Surrogate-model predictions

Formula & System & Functional & Remark & Transition level above valence band (+1/0) [eV] \\
\hline
2H-MoS2 & nearest-neighbor pair of Re in place of one Mo atom and Ba at a Mo site & ML-estimated HSE06 & shallow levels aren't counted & 0.06 \\